BaZrO3/Sr0.5Pb0.5Zr0.5Sn0.5O3, coherently strained to (001)-oriented SrZr0.25Ti0.75O3 / an ML model of a dielectric-dependent hybrid+SOC (remark: this method failed a lab check) / hole barrier from the first layer into the second -1.02 eV
C7H9Br4NTi(100) surface (Aea2, No. 41), from the bulk band edges / ML-HSE06 / ionization potential 6.98 eV
amorphous GaYOxNy (Ga:Y = 75:25, O:N = 95:5) / an ML model of a learned potential / density 4.54 g/cm³
lutetium nickel carbide Lu3NiC4 (Immm, No. 71) / ML-HSE06 / predicted band gap 0.00 eV